crystalline ReC on amorphous Al2O3 by ML-r2SCAN meta-GGA (remark: a learned potential made the glass; this method failed a lab check) => effective work function of the metal on the dielectric 4.4 eV
crystalline Nb$_{3}$Os on top of zirconia, with 4.5 O/nm² at the interface by ML-r2SCAN meta-GGA (remark: a learned potential made the glass; this method failed a lab check) => effective work function of the metal on the dielectric 3.9 eV
In3Mn on amorphous ZrO2 with 2 O/nm² between them by ML-r2SCAN meta-GGA (remark: a learned potential made the glass; this method failed a lab check) => effective work function of the metal on the dielectric 4.3 eV
Ga3Sr on amorphous HfO2 by ML-r2SCAN meta-GGA (remark: a learned potential made the glass; this method failed a lab check) => effective work function of the metal on the dielectric 3.3 eV
Pd3Rh on amorphous Al2O3 by ML-r2SCAN meta-GGA (remark: a learned potential made the glass; this method failed a lab check) => effective work function of the metal on the dielectric 5.0 eV
TaCd on top of hafnium oxide by ML-r2SCAN meta-GGA (remark: a learned potential made the glass; this method failed a lab check) => effective work function of the metal on the dielectric 3.7 eV
Co$_{3}$Ba on top of zirconia, with 7 O/nm² at the interface by ML-r2SCAN meta-GGA (remark: a learned potential made the glass; this method failed a lab check) => effective work function of the metal on the dielectric 3.7 eV
crystalline OsRu on top of alumina by ML-r2SCAN meta-GGA (remark: a learned potential made the glass; this method failed a lab check) => effective work function of the metal on the dielectric 4.9 eV
crystalline Pd$_{3}$V on top of alumina by ML-r2SCAN meta-GGA (remark: a learned potential made the glass; this method failed a lab check) => effective work function of the metal on the dielectric 4.8 eV
crystalline Zr$_{3}$LuC$_{4}$ on top of zirconia, with 7 O/nm² at the interface by ML-r2SCAN meta-GGA (remark: a learned potential made the glass; this method failed a lab check) => effective work function of the metal on the dielectric 3.9 eV
HfW on top of zirconia, with 4.5 O/nm² at the interface by ML-r2SCAN meta-GGA (remark: a learned potential made the glass; this method failed a lab check) => effective work function of the metal on the dielectric 3.7 eV
crystalline Mo$_{3}$Ir on top of hafnium oxide by ML-r2SCAN meta-GGA (remark: a learned potential made the glass; this method failed a lab check) => effective work function of the metal on the dielectric 4.1 eV
crystalline Cu$_{3}$VN$_{4}$ on top of alumina by ML-r2SCAN meta-GGA (remark: a learned potential made the glass; this method failed a lab check) => effective work function of the metal on the dielectric 4.3 eV
crystalline Y3ZrN4 on amorphous HfO2 by ML-r2SCAN meta-GGA (remark: a learned potential made the glass; this method failed a lab check) => effective work function of the metal on the dielectric 3.4 eV
Tc$_{3}$Si on top of hafnium oxide by ML-r2SCAN meta-GGA (remark: a learned potential made the glass; this method failed a lab check) => effective work function of the metal on the dielectric 4.1 eV
Y$_{3}$Cd on top of zirconia, with 7 O/nm² at the interface by ML-r2SCAN meta-GGA (remark: a learned potential made the glass; this method failed a lab check) => effective work function of the metal on the dielectric 3.5 eV
Au$_{3}$Pt on top of zirconia by ML-r2SCAN meta-GGA (remark: a learned potential made the glass; this method failed a lab check) => effective work function of the metal on the dielectric 5.0 eV
largely disordered LuZr on amorphous HfSiO4 with 7 O/nm² between them by ML-r2SCAN meta-GGA (remark: a learned potential made the glass; this method failed a lab check) => effective work function of the metal on the dielectric 3.6 eV
crystalline HfNb on amorphous ZrO2 with 4.5 O/nm² between them by ML-r2SCAN meta-GGA (remark: a learned potential made the glass; this method failed a lab check) => effective work function of the metal on the dielectric 3.6 eV
CuSi$_{3}$ on top of hafnium oxide, with 2 O/nm² at the interface by ML-r2SCAN meta-GGA (remark: a learned potential made the glass; this method failed a lab check) => effective work function of the metal on the dielectric 3.8 eV
crystalline Nb$_{3}$ZrN$_{4}$ on top of hafnium silicate, with 4.5 O/nm² at the interface by ML-r2SCAN meta-GGA (remark: a learned potential made the glass; this method failed a lab check) => effective work function of the metal on the dielectric 5.1 eV
Mg$_{3}$Ba on top of zirconia by ML-r2SCAN meta-GGA (remark: a learned potential made the glass; this method failed a lab check) => effective work function of the metal on the dielectric 3.5 eV
Bi$_{3}$Ga on top of alumina, with 2 O/nm² at the interface by ML-r2SCAN meta-GGA (remark: a learned potential made the glass; this method failed a lab check) => effective work function of the metal on the dielectric 4.6 eV
NbAl on top of alumina by ML-r2SCAN meta-GGA (remark: a learned potential made the glass; this method failed a lab check) => effective work function of the metal on the dielectric 3.8 eV